Cs2K2InSn4As5 (space group Cc) | ML-HSE | predicted energy gap: 1.3 eV
monoclinic HfThO4 (space group No. 15), (11-2)-oriented surface, from the bulk band edges | ML-HSE | valence band maximum below the vacuum level: 7.5 eV
SrRu2Rh2Pt4 (space group P-4), (110) surface | ML-r²SCAN | work function Φ: 3.6 eV
P2_1/m HfS3(001) on a R-3m YOF(0001) substrate | ML-r2SCAN+rVV10 with HSE06 band edges | VBO (HfS3 − YOF): 0.6 eV
melt-quenched amorphous Ba–Al–Hf–O (15 at.% Ba, 13.8 at.% Al, 11.8 at.% Hf and 59.3 at.% O) | ML-r2SCAN+rVV10 (remark: a learned potential made the glass) | Young's modulus: 73 GPa
trigonal Ta2Ca2Mg2O9 (space group No. 165) | ML-r²SCAN | K_0: 141 GPa
tetragonal Al4MgSiP6 (space group No. 113), (110)-oriented surface, from the bulk band edges | ML-HSE | valence band maximum below the vacuum level: 6.0 eV
FeCdTi2O6 (space group Fm-3m) | ML-HSE | optical dielectric constant: 5.6
hexagonal Ir (space group No. 194), dilute-limit Pt incorporation | ML-r²SCAN | dissolution energy from the elemental solute: 0.3 eV
cubic Ni4CuSe8 (space group No. 216), (100)-oriented surface | ML-r²SCAN | work function Φ: 5.3 eV
NaTh2Ge6N11 (space group P4bm), (110) surface | ML-r²SCAN | surface energy σ: 1.6 J/m²
trigonal Au6Cu25Ga3InLi2 (space group No. 156) | ML-r²SCAN | predicted energy gap: 0.0 eV